compound, functional, remark, dielectric constant κ (static)
amorphous As48In12Te40, ML-r2SCAN, a learned potential made the glass, 22.9
melt-quenched amorphous Si48C30H22 (ρ = 2.322 g/cm³), ML-r2SCAN, a learned potential made the glass, 10.8